Please note that all values here are machine-learned estimates of the indicated method's results, not actual calculations or measurements. Some random noise has been added.

ML-HSE06 puts the pair binding energy (neutral charge states, negative if unbound) for a defect pair in crystalline InGaZnO4, with Ga and Zn ordered in rows with Ca substituting for Zn next to the B interstitial at 0.59 eV.
Estimated neutral-pair binding energy (positive when the pair is more stable than its separate neutral parts) for the S_i defect and Cu at an interstitial site in adjacent positions in the tetragonal SrTiO3 lattice (ML-HSE06): about 2.6 eV.
Within ML-r2SCAN, the relaxed work of separation (impurity left on the energetically preferred surface) for the W(110)-on-V-ended V3Si(001) (A15 structure) interface carrying an amount of Ti equivalent to 0.58 ML (remark: not checked against measurements) comes to about 4.76 J/m².
When the first-neighbour pair formed by substitutional Ni on the Si site and Fe at an interstitial site in SiGe (F-43m) is treated with ML-HSE06, the neutral complex binding energy is 1.7 eV.
Density functional theory with ML-HSE06 puts the neutral-pair binding energy for the B interstitial in the first coordination shell of B at an interstitial site in fluorite CeO2 at 0.2 eV.
The ML-r2SCAN+rVV10 data give the work of separation (relaxed separated slabs minus the joined interface, per unit area, with the impurity on its preferred side) for the Mg(0001)/rhombohedral MoB2-type MoB2(10-14) interface with 1/3 ML of N (remark: this method has passed no lab check, and failed one on pairs that react) as about 2.5 J/m².
Question: For interstitial Al with Ca occupying one Ti site as its nearest neighbour in TiO2 (I41/amd), what is the pair binding energy (neutral charge states, negative if unbound) in ML-HSE06? Answer: 4.5 eV.
ML-r2SCAN predicts the interface segregation energy (lowest-energy interface site minus semiconductor bulk site) for an extra Ti atom between lattice sites at the interface of Ge(111) with an overlayer of ZrSi (remark: an idealized interface) to be about -2.8 eV.
What does ML-HSE06 give for the binding energy (separated minus paired, all defects neutral) of a defect pair in Si with interstitial Zn next to an interstitial Na atom? 0.9 eV.
If you need the binding energy (cost of moving the two defects far apart, all species neutral) for zinc-blende GaSb with H at a site normally held by Sb sitting right next to C on the Sb sublattice, ML-HSE06 gives 1.0 eV.
Next is substitutional Y on the Ge site in the first coordination shell of substitutional Mg on the Si site in SiGe (F-43m), where ML-HSE06 puts the binding energy (cost of moving the two defects far apart, all species neutral) at 2.0 eV.
Applied to RuO2(100) (rutile structure) coated with Pt(111), with H at 8.7 atoms per nm² at the boundary (remark: this method has passed no lab check, and failed one on pairs that react), ML-r2SCAN+rVV10 gives the relaxed work of separation (impurity left on the energetically preferred surface) as 1.6 J/m².
For a system consisting of Al2O3 (R-3c) with B at an interstitial site sitting right next to the Zr interstitial, the ML-HSE06 neutral complex binding energy is 2.7 eV.
For Cu(111) on Pd2Si(0001) (Fe2P structure) with O at a dose of 4.2e14 cm^-2 where the two meet (remark: this method has passed no lab check, and failed one on pairs that react), ML-r2SCAN+rVV10 gives the relaxed interfacial work of separation as about 2.1 J/m2.
What does ML-r2SCAN give for the relaxed work of separation of cuprite-type Cu2O(111) covered first with Mn impurities at 4.3e14 cm⁻² and then with CuAu(101) (remark: not checked against measurements)? 1.9 J/m2.
Property: work of separation (relaxed separated slabs minus the joined interface, per unit area, with the impurity on its preferred side); system: an overlayer of Pt(001) on MgO(110) (rock salt structure) with 2.0 C atoms per square nanometre at the buried interface (remark: this method failed a lab check: a work of adhesion's change between two substrates); ML-r2SCAN+rVV10 value: about 2.3 J/m2.
